Task: estimate the ML-r2SCAN with HSE06 band edges result for strontium monosilicide on a H-terminated diamond (001) substrate (remark: this method failed a lab check).
Answer: barrier height Φ_Bn 2.90 eV

Q: What does ML-r²SCAN give for a (1-10)-oriented surface of C9H14O4S (P-1) (from the bulk band edges)?
A: The ionization energy is 5.82 eV.

Task: estimate the ML-r²SCAN result for HfNb4PbO7 (I4/mmm).
Answer: compression modulus 194 GPa

Task: estimate the ML-r²SCAN result for amorphous B90Sr10 oxynitride with 10% N (remark: a learned potential made the glass).
Answer: low-frequency dielectric constant 5.06

Task: estimate the ML-r²SCAN result for a (011)-oriented surface of Ca2MgO3 (Immm).
Answer: surface energy per unit area 1.11 J/m2

Task: estimate the ML-r²SCAN result for a neutral nitrogen monovacancy in HfNAt (Pmmn) (N-rich).
Answer: E_form 4.28 eV

Task: estimate the ML-HSE result for the (100) surface of KTh2(PO4)3 (P213) (from the bulk band edges).
Answer: ionization energy 8.40 eV

Task: estimate the ML-r2SCAN+U result for ZnInMoF6 (P312).
Answer: electron effective mass 0.81 m_e